# Properties predicted by machine learning for known or invented materials

With ML-r2SCAN, without spin-orbit coupling, over all directions, we obtain for ordered Cd0.8Hg0.2S [#82] an electron band mass of 0.139 m0.
With ML-r2SCAN+U, we obtain for ZnMoO4 [C2/m] an electron band mass of 3.4 m0.